Predictions of a model fitted to DFT (not calculations).

Formula  Space group  Method  Remark  Result
P₀.₈Y₀.₂O₂.₃/ML WS₂ gate stack  -  ML-r2SCAN with hybrid band edges  a learned potential made the glass; this method failed a lab check  ΔEc (insulator relative to the semiconductor) 2.8 eV
Ag₆PdF₈  P3̄1m  ML-r²SCAN  -  B0 69 GPa
Hf₂IrSi₂ (103)  I4/mmm  ML-r²SCAN  -  E_vac − EF 4.3 eV
ZrFe₂Ag₆Sn₃  R3m  ML-r²SCAN  -  unscreened plasma frequency 3.0 eV
Fe₂PdIr₅  I4/mmm  ML-r²SCAN  -  predicted electronic band gap 0.0 eV
CaCd₂(PO₄)₂  Pm  ML-HSE  -  electronic contribution to the dielectric constant 2.9
AlAsSb (Sb fraction 0.5)/In₀.₈₇₅Al₀.₁₂₅As₀.₀₆₂₅P₀.₉₃₇₅ on InAs(110)  -  ML-HSE06 + spin-orbit coupling  this method failed a lab check  ΔEc (second layer relative to the first layer) -0.8 eV
Pm-3m TmAu(100) on Pnma TlAgTe(001)  -  ML-r2SCAN+rVV10 with HSE06 band edges  this method failed a lab check; 4f levels left out  n-type SBH 0.3 eV
HfN/ZnTe(110)  -  ML-r2SCAN with HSE06 band edges  this method failed a lab check  n-type SBH 1.0 eV
Fe₂RuNi₆  P1̄  ML-r²SCAN  -  predicted electronic band gap 0.0 eV
F4̄3m CdSe(110)/P4̄m2 HgCdTe₂(100) [zincblende (110)] heterojunction  -  ML-r2SCAN+rVV10 with HSE06 band edges  -  ΔEv (film relative to the substrate) -0.7 eV
F4̄3m CdS(100)/F4̄3m AlSb(110) heterojunction  -  ML-r2SCAN+rVV10 with HSE06 band edges  -  ΔEv (film relative to the substrate) -1.5 eV